- amorphous SiO2/HfO2 with an oxide layer of 75% Ti and 25% Y: ML-r2SCAN meta-GGA (remark: a learned potential made the glass; this method failed a lab check; the HfO2 is largely crystalline) ΔVt -0.119 V
- amorphous SiO₂/HfO₂ stack with an oxide layer whose cations are 75% cesium and 25% tin: ML-r2SCAN meta-GGA (remark: a learned potential made the glass; this method failed a lab check; the HfO2 is largely crystalline) ΔVt -1.749 V
- amorphous SiO₂/HfO₂ stack with an oxide layer whose cations are 75% zirconium and 25% lanthanum: ML-r2SCAN meta-GGA (remark: a learned potential made the glass; this method failed a lab check; the HfO2 is largely crystalline) ΔVt -0.257 V
- amorphous SiO2/HfO2 with an oxide layer of 75% Sc and 25% Ta: ML-r2SCAN meta-GGA (remark: a learned potential made the glass; this method failed a lab check; the HfO2 is largely crystalline) ΔVt -0.100 V
- amorphous SiO₂/HfO₂ stack with an oxide layer whose cations are 75% holmium and 25% bismuth: ML-r2SCAN meta-GGA (remark: a learned potential made the glass; this method failed a lab check; the HfO2 is largely crystalline) ΔVt -0.487 V
- amorphous SiO2/HfO2 with an oxide layer of 50% Be and 50% Ge: ML-r2SCAN meta-GGA (remark: a learned potential made the glass; this method failed a lab check; the HfO2 is largely crystalline) ΔVt 0.089 V
- amorphous SiO₂/HfO₂ stack with an oxide layer whose cations are 50% magnesium and 50% vanadium: ML-r2SCAN meta-GGA (remark: a learned potential made the glass; this method failed a lab check; the HfO2 is largely crystalline) ΔVt -0.202 V
- a-SiO₂/a-HfO₂ (Bi oxide layer): ML-r2SCAN meta-GGA (remark: a learned potential made the glass; this method failed a lab check; the HfO2 is largely crystalline) ΔVt -0.719 V